# Output of a DFT surrogate (not first-principles results)

We ran ML-r2SCAN+rVV10 on Cs2O (#225) (at a temperature of 300 K) and found that its kL (no isotope scattering) is 1.7 W/(m K).